Approximate values: calculated results with some random noise added.

As for C on O's site next to N on O's site in monoclinic HfO2 (P21/c) (remark: a level of C_O–N_O may be missing), the metastable (+1/0) level relative to the valence band maximum with approximate DFT-HSE06 comes out at about 3.58 eV.
System: interstitial gallium complexed with nitrogen replacing oxygen in monoclinic Ga₂O₃; functional: approximate DFT-HSE06; metastable (+3/+2) level relative to the valence band maximum: 0.32 eV.
Modelling a zirconium-site vacancy complexed with hafnium replacing zirconium in baddeleyite (O₂Zr) (remark: the host may rearrange around Hf_Zr–v_Zr(-1); Hf_Zr–v_Zr can rearrange into a lower defect) with approximate DFT-r2SCAN, one finds that the metastable (−1/−2) level relative to the valence band maximum is 2.27 eV.
Approximate DFT-HSE06 predicts the metastable (−1/−2) level relative to the valence band maximum for strontium replacing hafnium complexed with nitrogen replacing oxygen in ordered Hf₀.₅Zr₀.₅O₂ (Pc, chemically ordered alloy) to be 2.71 eV.
Within approximate DFT-r2SCAN, the metastable (+2/+1) level relative to the valence band maximum for nitrogen replacing oxygen complexed with lanthanum replacing hafnium in ordered Hf₀.₅Zr₀.₅O₂ (Pc, chemically ordered alloy) comes to 1.6 eV.
